Rough figures, taken from calculations and perturbed at random

approximate HSE06 run on 2H-AlN, complex of substitutional Li on the Al sublattice and a S_N substitution finished: neutral-state association energy = 5.58 eV
approximate HSE06 run on β-Ga2O3, nearest-neighbor pair of interstitial O and a Hf atom occupying a Ga site finished: reaction energy gain for Hf_Ga(+1) + O_i(+1) → Hf_Ga–O_i(+2) = 0.1 eV
approximate HSE06 run on monoclinic HfO2 in P21/c, Ta occupying one Hf site and the S-on-O substitution on neighbouring sites (remark: S_O–Ta_Hf(+5) may not be converged; the host may rearrange around S_O–Ta_Hf(+5); a level of S_O–Ta_Hf may be missing) finished: defect-pair binding energy for S_O(+4) + Ta_Hf(+1) → S_O–Ta_Hf(+5) = -1.03 eV
approximate HSE06 run on c-Si, C_Si substitutional defect in the first coordination shell of S on the Si sublattice finished: binding energy (positive if they attract) (C_Si(0) + S_Si(0) → C_Si–S_Si(0)) = 0.81 eV
approximate HSE06 run on α-quartz SiO2, one S atom in place of a host O atom directly beside the N-on-O substitution (remark: the host may rearrange around N_O–S_O(+3); N_O–S_O(+3) may not be converged; S_O(+2) may not be converged; the host may rearrange around S_O(+2)) finished: binding energy (attraction positive) for N_O(+1) + S_O(+2) → N_O–S_O(+3) = 2.08 eV
approximate HSE06 run on θ-Al2O3, nearest-neighbour configuration of the V_O defect and Si substituting for Al (remark: Si_Al–v_O(+3) has rearranged away from the named sites) finished: Fermi-level-dependent binding energy at the valence band's top = -0.86 eV
approximate HSE06 run on 4H-SiC in P63mc, complex of B at a C site and a P_Si substitution finished: Fermi-level-dependent binding energy at the valence band's top = 0.72 eV
approximate HSE06 run on InGaZnO4 in P2/m, nearest-neighbour pair of an empty Zn lattice site and a vacancy left by a missing Zn atom, an ordered alloy (remark: v_Zn–v_Zn(0) can rearrange into a lower defect; v_Zn–v_Zn can rearrange into a lower defect; the host may rearrange around v_Zn(+1); a lower state of v_Zn(+1) may be missing) finished: binding energy (positive if they attract) (Fermi level at the valence band's top) = -1.1 eV